# Neural-network predictions (not calculations)

ML-r2SCAN gives the (151) orthorhombic Co2ZrGe2 surface [Cmcm, no. 63] a surface energy of 1.59 J/m2.
ML-r²SCAN, without spin-orbit coupling, over all directions predicts that tetragonal AlInCu2Se4 [I-4, no. 82] has a mean electron effective mass of 0.116 m_e.
ML-r2SCAN gives Ta4AuC2 [Cmcm] a formation energy of -0.48 eV/atom.
ML-r2SCAN predicts that tetragonal ZnNaCsF4 [I4mm, no. 107] has a hole mass of 2.13 m_e.